# Properties predicted by machine learning

| Compound | Space group | Case | Theory | Remark | Result |
|---|---|---|---|---|---|
| AuSiIn2 | Cmcm | - | ML-PBEsol+SOC | - | resistivity at 300 K 24 μΩ cm |
| P21/c La2SiO5(100) on P-4m2 Ga2AsP(100) [zincblende (110)] | - | - | ML-r²SCAN+rVV10 | this method failed a lab check | work of separation 1.0 J/m² |
| CuPd3Sr2Si4 | P-4m2 | - | ML-DFT-PBEsol | - | resistivity at 300 K 22 μΩ cm |
| ZrThEr2ON4 | Cmc2_1 | (021) facet | ML-DFT-r2SCAN | - | surface energy 1.4 J/m2 |